Learned estimates of DFT results for known or invented materials.

ML-DD-r2SCANH run on Y₂PN₃ (Cmc2₁) finished: estimated band gap = 2.06 eV
ML-HSE06 run on LaH₃ (P6₃/m) finished: electronic permittivity = 5.74